Estimates, from a fitted model

For each compound: ML-estimated high-frequency dielectric constant; ML-estimated Young's modulus [GPa]
Sm₂CaO₄ | 4.07, 150
SeO₂(NO₃)₂ | 2.62, 21.7
Al₀.₉₄B₀.₀₆N (No. 186) | 4.21, 324
F3P | 1.89, 9.2
BiCoPS | 20.1, 115
Mn₂GeSe₆ (No. 12) | 11.9, 54
Mn₃FeH₆O₁₀ | 4.99, 134
KO₂N₃ | 2.28, 18.0
Ti₃Cr₂FeS₁₀ | 14.1, 96
Cd₀.₉₂Zn₀.₀₈O | 5.2, 123
Al₀.₁₂Ga₀.₃₂₃Cu₀.₀₅₇In₀.₅P | 9.5, 96
Tm2FeS4 | 6.0, 81
GaN₀.₂₃P₀.₇₇ | 8.7, 150
Tb₃AlCoS₇ | 6.0, 87
Be₂SnS₄ | 5.5, 79
In3.89C2N | 10.2, 133
BiFe₂O₅Rb | 5.1, 103
K2TbLuO4 | 3.36, 135
Cs₄LiTc₂F₁₃ | 2.21, 30.9
Ca₀.₈₉Fe₀.₁₁O | 3.60, 173
Yb₂CdO₄ | 3.93, 140
Bi(InO₂)₃ | 4.84, 152
La₂CdO₄ | 4.34, 121
SeBr₀.₁I₃.₉ | 7.9, 13.5
Cd₂Si | 17.5, 83
Te4Sb2SGe2 | 32.2, 49.5
AgH | 7.6, 52
Mg₀.₉₅Ni₀.₀₅WO₄ | 4.10, 181
Al0.114B0.006Ga0.38In0.5P | 9.0, 104
Pb1.83Mg0.22Nb1.78O6.39 | 5.7, 100
phosphine | 2.98, 9.9
K0.4Rb0.6Br | 2.34, 17.4